Estimates, from a fitted model

Specification: ML-estimated Young's modulus of Sr₀.₂₇Ca₀.₇₃Al₂Ge₂, 126 GPa

ordered TiSi₀.₅Sn₀.₅ / ML-estimated Young's modulus / 176 GPa